{"compound": "Fe3Ge2P2S9", "space_group": "P2/m", "system": "interstitial H, in the growth that favours it most", "method": "ML-r2SCAN+rVV10 with HSE06 band edges", "remark": "further charges may be stable", "midgap formation energy [eV]": 1.2}
{"compound": "BiErBa2O6", "space_group": "C2/m, no. 12", "system": "Zr dopant on an Er site", "method": "an ML model of the study of a defect (r2SCAN, against HSE06's band edges)", "remark": "further charges may be stable", "E_form (mid-gap Fermi level, growth conditions favoring the defect) [eV]": -0.4}
{"compound": "Zn2Mg3O5", "space_group": "I4/mmm, no. 139", "system": "H interstitial defect", "method": "an ML model of the study of a defect (r2SCAN, against HSE06's band edges)", "remark": "further charges may be stable", "E_form (mid-gap Fermi level, growth conditions favoring the defect) [eV]": 1.6}
{"compound": "ScAgBaTe3", "space_group": "P21/m, no. 11", "system": "Zr dopant on a Sc site, in the growth that favours it most", "method": "ML-r2SCAN+rVV10 with HSE06 band edges", "remark": "further charges may be stable", "midgap formation energy [eV]": 0.4}
{"compound": "Ga3LaSrO7", "space_group": "Cmm2, no. 35", "system": "F interstitial defect", "method": "an ML model of the study of a defect (r2SCAN, against HSE06's band edges)", "remark": "further charges may be stable", "E_form (mid-gap Fermi level, growth conditions favoring the defect) [eV]": 0.9}
{"compound": "Zn2TeSe", "space_group": "I-42d, no. 122", "system": "Sc dopant on a Se site", "method": "an ML model of the study of a defect (r2SCAN, against HSE06's band edges)", "remark": "further charges may be stable", "E_form (mid-gap Fermi level, growth conditions favoring the defect) [eV]": 3.0}
{"compound": "HfZnCu2Te2Se2", "space_group": "C2, no. 5", "system": "Ta dopant on a Hf site, in the growth that favours it most", "method": "ML-r2SCAN with HSE06 band edges", "remark": "further charges may be stable", "midgap formation energy [eV]": 1.1}
{"compound": "HgSe", "space_group": "P3221", "system": "S on Se's site", "method": "an ML model of the study of a defect (r2SCAN+rVV10, against HSE06's band edges)", "remark": "further charges may be stable", "E_form (mid-gap Fermi level, growth conditions favoring the defect) [eV]": 0.0}
{"compound": "SiS2O6", "space_group": "P21/c, no. 14", "system": "Pt dopant on a Si site, in the growth that favours it most", "method": "ML-r2SCAN with HSE06 band edges", "remark": "further charges may be stable", "midgap formation energy [eV]": 1.7}
{"compound": "ZnMg2O3", "space_group": "P-3m1, no. 164", "system": "F interstitial defect", "method": "an ML model of the study of a defect (r2SCAN, against HSE06's band edges)", "remark": "further charges may be stable", "E_form (mid-gap Fermi level, growth conditions favoring the defect) [eV]": 4.3}
{"compound": "Cd3SiO5 (cadmium oxyorthosilicate)", "space_group": "P4/nmm, no. 129", "system": "In dopant on a Cd site, in the growth that favours it most", "method": "ML-r2SCAN with HSE06 band edges", "remark": "further charges may be stable", "midgap formation energy [eV]": -1.2}
{"compound": "Ca2AgBiS4", "space_group": "Fmm2", "system": "La on Ca's site, in the growth that favours it most", "method": "ML-r2SCAN with HSE06 band edges", "remark": "further charges may be stable", "midgap formation energy [eV]": 0.4}
{"compound": "Ca2Sb2O7 (calcium pyroantimonate)", "space_group": "Imma, no. 74", "system": "Co dopant on a Sb site, in the growth that favours it most", "method": "ML-r2SCAN with HSE06 band edges", "remark": "further charges may be stable", "midgap formation energy [eV]": 1.8}
{"compound": "LaAcCu2O2S2", "space_group": "P4mm", "system": "F on O's site, in the growth that favours it most", "method": "ML-r2SCAN with HSE06 band edges", "remark": "further charges may be stable", "midgap formation energy [eV]": 0.8}
{"compound": "AlInCu2S4", "space_group": "I-4, no. 82", "system": "Sn dopant on an In site, in the growth that favours it most", "method": "ML-r2SCAN with HSE06 band edges", "remark": "further charges may be stable", "midgap formation energy [eV]": 0.6}
{"compound": "In4GeS4", "space_group": "Pa-3, no. 205", "system": "N dopant on a Ge site", "method": "an ML model of the study of a defect (r2SCAN, against HSE06's band edges)", "remark": "further charges may be stable", "E_form (mid-gap Fermi level, growth conditions favoring the defect) [eV]": 2.6}